Surrogate-model predictions

- indium(001) on top of niobium diarsenide (001): ML-estimated r2SCAN+rVV10 interface separation energy 1.87 J/m2